Surrogate-model predictions

[ML-estimated hybrid DFT (HSE06)] diamond cubic Si [Fd3̄m, no. 227], Fe–Cr defect pair (Feᵢ–Crᵢ): pair binding energy ((Crᵢ-Feᵢ)⁺ formed from Crᵢ⁺ + Feᵢ⁰, isolated defects minus complex) = 0.45 eV
[ML-hybrid DFT (HSE06)] monoclinic ZrO2 [P21/c], Lu on Zr's site next to a vacancy of Zr (remark: shallow levels aren't counted): (-/3-) level relative to the valence band maximum = 2.16 eV
[ML-predicted hybrid DFT (HSE06)] monoclinic HfO₂ [P2₁/c, no. 14], O–Y defect pair (Oᵢ–Y_Hf) (remark: shallow levels aren't counted): (+/0) level relative to the valence band maximum = 1.2 eV
[estimated hybrid DFT (HSE06)] 4H-SiC, Si-vacancy-assisted migration of Si-site Ru, q = -2: migration barrier = 3.81 eV
[ML-predicted hybrid DFT (HSE06)] zinc blende ZnSe, interstitial As diffusion, q = +2: migration barrier = 0.74 eV
[surrogate hybrid DFT (HSE06)] hafnium zirconium oxide (HfZrO₄) [Pc, no. 7], O–Y defect pair (Oᵢ–Y_Zr), long-range-ordered alloy: pair binding energy ((Y_Zr-Oᵢ)⁻ formed from Y_Zr⁻ + Oᵢ⁰, isolated defects minus complex) = 0.27 eV
[estimated hybrid DFT (HSE06)] B4 ZnO, Sn–P defect pair (Sn_Zn–P_O): pair binding energy ((P_O-Sn_Zn)⁺ formed from P_O⁻ + Sn_Zn²⁺, isolated defects minus complex) = 1.64 eV
[estimated hybrid DFT (HSE06)] alpha-Al₂O₃, Zn–S defect pair (Zn_Al–S_O) (remark: shallow levels aren't counted): (3+/+) level relative to the valence band maximum = 1.39 eV